Output of a DFT surrogate for possibly hypothetical materials (not first-principles results).

crystal, method, remark, E [GPa]
Al0.38Ca0.35Si0.27O1.08N0.253 glass, ML-r²SCAN+rVV10, a learned potential made the glass, 104
Ge25Te36S39 glass, ML-r²SCAN+rVV10, a learned potential made the glass, 18.0
non-crystalline Co57Fe14B29, ML-r2SCAN meta-GGA, a learned potential made the glass; the modulus is about 15% above a fully relaxed glass's, 201
non-crystalline Co54Fe24Al16Ti6, ML-r2SCAN meta-GGA, a learned potential made the glass; the modulus is about 15% above a fully relaxed glass's, 153
(HfO2)0.95(BaO)0.05 glass, ML-r²SCAN+rVV10, a learned potential made the glass, 140
amorphous Hf76Fe24 oxide, ML-r²SCAN+rVV10, a learned potential made the glass, 137
amorphous Ge24Sn44Te32, ML-r²SCAN+rVV10, a learned potential made the glass, 36.1
Sr0.59Si0.41O0.923N0.324 glass, ML-r²SCAN+rVV10, a learned potential made the glass, 73
32.2Ta2O5·33.6SiO2·26.6TiO2·7.7Al2O3 glass, ML-r²SCAN+rVV10, a learned potential made the glass, 86
74.2MgO·25.8B2O3 glass, ML-r²SCAN+rVV10, a learned potential made the glass, 97
Ga11Ge38Se51 glass, ML-r²SCAN+rVV10, a learned potential made the glass, 33.1
amorphous Si87Pb13 oxide, ML-r²SCAN+rVV10, a learned potential made the glass, 56
Ge49Sb26Te17Se8 glass, ML-r²SCAN+rVV10, a learned potential made the glass, 40.1
non-crystalline Co52Ni35Ta13, ML-r2SCAN meta-GGA, a learned potential made the glass; the modulus is about 15% above a fully relaxed glass's, 156
amorphous Ni83Al11Hf6, ML-r2SCAN meta-GGA, a learned potential made the glass; the modulus is about 15% above a fully relaxed glass's, 126
Ti52N48 glass, ML-r2SCAN meta-GGA, a learned potential made the glass; the modulus is about 15% above a fully relaxed glass's, 217
Ge22As55Se23 glass, ML-r²SCAN+rVV10, a learned potential made the glass, 30.0
amorphous Mg76Cu18Y6 oxide, ML-r²SCAN+rVV10, a learned potential made the glass, 118
(Y2O3)0.68(La2O3)0.32 glass, ML-r²SCAN+rVV10, a learned potential made the glass, 96
48.1Al2O3·51.9GeO2 glass, ML-r²SCAN+rVV10, a learned potential made the glass, 127
amorphous Al53S47 oxynitride with 20% N, ML-r²SCAN+rVV10, a learned potential made the glass, 97
71.6ZnO·13.6Al2O3·14.8HfO2 glass, ML-r²SCAN+rVV10, a learned potential made the glass, 107
amorphous Zn66Al20As14 oxide, ML-r²SCAN+rVV10, a learned potential made the glass, 93
"Zr90N10 glass (at.%, density 2.618 g/cm³)", ML-r²SCAN+rVV10, a learned potential made the glass, 99